Machine-learning estimates, not calculations

Formula & Method & Remark & Work of separation [J/m^2] \\
\hline
monoclinic Ta$_2$Se$_3$ (10$\bar{1}$) on B20 PdGa (110) & surrogate r2SCAN+rVV10 & - & 1 \\
antiperovskite Ti$_3$InN (100) on cubic ZrRu (100) & surrogate r2SCAN+rVV10 & - & 4.4 \\
orthorhombic SrZnO$_2$ (001) on trigonal BaZnO$_2$ (10$\bar{1}$0) & surrogate r2SCAN+rVV10 & - & 1.9 \\
cubic SrTl (100) on tetragonal CaHCl (001) & surrogate r2SCAN+rVV10 & this method failed a lab check: work of separation & 0.3 \\
B2 YAg (111) on orthorhombic Ag$_3$Sn (100) & surrogate r2SCAN+rVV10 & - & 2.1 \\
monoclinic Ga$_4$GeO$_8$ (20$\bar{1}$) on rock-salt KH (100) & surrogate r2SCAN+rVV10 & - & 0.6 \\
perovskite NdRhO$_3$ (100) on cubic Si (110) & surrogate r2SCAN+rVV10 & - & 3.3 \\
monoclinic Co$_2$Al$_9$ (001) on tetragonal Sr$_3$Ti$_2$O$_7$ (001) & surrogate r2SCAN+rVV10 & this method failed a lab check: work of separation & 1.7 \\
cubic CaSe (100) on orthorhombic Sc$_2$Te$_3$ (001) & surrogate r2SCAN+rVV10 & - & 0.4 \\
trigonal BeF$_2$ (10$\bar{1}$1) on tetragonal SnO$_2$ (110) & surrogate r2SCAN+rVV10 & - & 1.3 \\
orthorhombic Ru$_5$Si$_3$ (010) on PbFCl-type LaSF (101) & surrogate r2SCAN+rVV10 & this method failed a lab check: work of separation & 1.6 \\
cubic LaCd (110) on tetragonal ZrO$_2$ (100) & surrogate r2SCAN+rVV10 & this method failed a lab check: work of separation & 1.4 \\
fcc Au (100) on rhombohedral NaErS$_2$ (10$\bar{1}$4) & surrogate r2SCAN+rVV10 & this method failed a lab check: work of separation & 1 \\
monoclinic MoO$_2$ (10$\bar{1}$) on hexagonal Zr (0001) & surrogate r2SCAN+rVV10 & - & 3.9 \\
F-43m CuBr(100) on F-43m GaAs(100) & surrogate r2SCAN+rVV10 & - & 1.5 \\
Pm-3m PrHg(100) on Im-3m Na(100) & surrogate r2SCAN+rVV10 & - & 0.9 \\
cubic BeS (110) on orthorhombic MgSiN$_2$ (010) & surrogate r2SCAN+rVV10 & - & 1 \\
fcc Pb (100) on hexagonal AlB$_2$ (10$\bar{1}$1) & surrogate r2SCAN+rVV10 & - & 1 \\
kagome CoSn (20$\bar{2}$1) on hexagonal Ti$_2$InN (0001) & surrogate r2SCAN+rVV10 & - & 4 \\
hexagonal Pt$_2$Ge (10$\bar{1}$0) on L12 Ni$_3$Si (110) & surrogate r2SCAN+rVV10 & - & 3.9 \\
cubic ZrO$_2$ (111) on tetragonal PbF$_4$ (001) & surrogate r2SCAN+rVV10 & - & 0.7 \\
Imma SiB3(010) on Pnma YF3(010) & surrogate r2SCAN+rVV10 & - & 0.6 \\
I-42d CuAlTe2(001) on I41/amd TiO2(112) & surrogate r2SCAN+rVV10 & - & 0.3 \\
P63/mmc NiSb(0001) on P-3m1 Ti2O(01-11) & surrogate r2SCAN+rVV10 & - & 3.1 \\